Surrogate-model predictions for real and hypothetical materials (not calculations)

When amorphous Ta40Sb23Mg19Ti18 oxide is calculated with an ML model of a learned potential, the ρ is 5.42 g cm⁻³. We ran ML-HSE06 on Sr4Ga6Sn2S15 in P2/c and found that its high-frequency dielectric constant is 5.57. When bilayer Fe2TeBr2 is calculated with ML-r²SCAN+rVV10 (remark: this method failed a lab check), the interfacial work of separation is 0.248 J/m². When a (001)-oriented Ti2Ir surface in I4/mmm is calculated with ML-RPBE, the E_ad of S using RPBE is -3.36 eV. When the PbSnO3/PbTiO3 interface, coherently strained to (001)-oriented LaSc0.75In0.25O3 is calculated with an ML model of a dielectric-dependent hybrid with spin–orbit coupling (remark: this method failed a lab check), the barrier height for holes going from PbSnO3 to PbTiO3 is -0.55 eV. We ran an ML model of a learned potential on MgO/TiO₂-doped SiO₂ glass (8 mol% MgO and 7 mol% TiO₂) and found that its ρ is 2.24 g cm⁻³. We ran an ML model of a dielectric-dependent hybrid with spin–orbit coupling on PbHf0.75Ti0.25O3/KTa0.75Nb0.25O3 on YInO3(001) (remark: this method failed a lab check) and found that its barrier height for holes going from PbHf0.75Ti0.25O3 to KTa0.75Nb0.25O3 is 0.89 eV. We ran ML-HSE06 with spin–orbit coupling on InP/ZnSe on In0.8125Al0.1875As(001) (remark: this method failed a lab check) and found that its barrier height for electrons going from InP to ZnSe is 0.27 eV.